# Approximate values from a learned model for known or invented materials

According to ML-r2SCAN with HSE06 band edges, CdS(000-1) covered by VN (remark: this method failed a lab check) has an electron barrier height of 0.4 eV.
According to ML-HSE06 hybrid DFT, the (10-14) surface of SrTi(BO3)2 (R-3c) (from the bulk band edges) has an ionisation energy of 7.8 eV.
According to ML-r2SCAN+rVV10, amorphous Al0.44Nb0.21Hf0.18Zr0.17O1.89 (remark: a learned potential made the glass) has a ρ of 5.3 g/cm³.
According to ML-RPBE, the (001) surface of Hf7InSi4 (P4mm) has a ΔE_CO* (RPBE) of -1.6 eV.
According to ML-r2SCAN meta-GGA, Br in Pt at 400 K has a Gibbs energy of GB segregation of -1.1 eV.
At the ML-r2SCAN meta-GGA level, the (10-13) surface of Er3W2GaC4 (P6_3/mmc) shows a specific surface energy of 1.9 J/m^2.
At the ML-r2SCAN+rVV10 level, a neutral Ge vacancy (V(Ge)) in Ca3GeSe2S2 (Pmn2_1) (Ge-rich) shows a defect formation enthalpy ΔHf of 1.0 eV.
At the ML-r2SCAN with HSE06 band edges level, ZnO(10-10) covered by IrSn (remark: this method failed a lab check) shows an electron barrier height of 0.1 eV.
At the ML-r2SCAN meta-GGA level, Zr5V6Zn3C2N (P-6m2) shows an estimated band gap Eg of 0.0 eV.
At the ML-r2SCAN meta-GGA level, a stack with a mixed oxide of polonium (50%) and tantalum (50%) between amorphous SiO2 and amorphous HfO2 (remark: a learned potential made the glass; this method failed a lab check; the HfO2 is largely crystalline) shows a threshold voltage shift of -0.80 V.
At the ML model of the study of adsorption in HSE06+D4 (starting from r2SCAN's structures) level, the (010) surface of GaIn4Sb5 (Pc) shows a ΔE_H* (HSE06+D4) of 0.5 eV.
At the ML-r2SCAN with HSE06 band edges level, GaAs(110) covered by Sc3In (remark: this method failed a lab check) shows an electron barrier height of 0.4 eV.
At the ML-r2SCAN+rVV10 with HSE06 band edges level, PdAs2(100) on top of hexagonal CdSe(11-20) (remark: this method failed a lab check) shows an electron barrier height of 0.2 eV.
At the ML-r2SCAN meta-GGA level, PbDy2Te4 (P2/m) (at a temperature of 300 K) shows a phonon thermal conductivity of the isotopically pure crystal of 1.2 W m-1 K-1.
According to ML-r2SCAN meta-GGA, the amorphous HfO2/Cd3Zr interface (remark: a learned potential made the glass) has an unrelaxed work of separation of 1.3 J/m^2.
At the ML-r2SCAN meta-GGA level, amorphous Si62Sr19Ge19 oxide (remark: a learned potential made the glass) shows a DC dielectric constant of 6.3.
According to ML-r2SCAN+rVV10, VB(010) on a SrThO3(100) (P4mm) substrate (remark: this method failed a lab check) has a work of separation per unit area of 2.0 J/m^2.
At the ML model of the study of a defect (r2SCAN, against HSE06's band edges) level, H in an interstitial position (H(i)) in ordered In0.5Al0.5N (Pna2_1) (remark: further charges may be stable) shows a ΔHf of the defect at EF = E_VBM + Eg/2 in its most favorable growth limit of 0.8 eV.
At the ML-r2SCAN with HSE06 band edges level, K in an interstitial position (K(i)) in SrCuSbOSe2 (P2_1/m) (at the chemical potential limit most favorable to the defect) (remark: further charges may be stable) shows a formation energy ΔEf with the Fermi level at the center of the bandgap of 3.4 eV.
According to ML-r2SCAN meta-GGA, Th2Nb2C (P-3m1) has an estimated band gap Eg of 0.0 eV.
According to ML-r2SCAN meta-GGA, K3Pd8Hg (P3m1) has a formation energy of -0.1 eV atom⁻¹.
According to ML-r2SCAN+rVV10, the (10-1) surface of (N2O)(SO2H2)3 (P1) has a specific surface energy of 0.2 J/m^2.
At the ML-r2SCAN meta-GGA level, Na2HfTeO6 (P2_1/m) (at a temperature of 300 K) shows a phonon thermal conductivity of the isotopically pure crystal of 4 W m-1 K-1.
At the ML model of a learned potential level, amorphous S0.72Ge0.19Te0.09 shows a ρ of 2.7 g/cm³.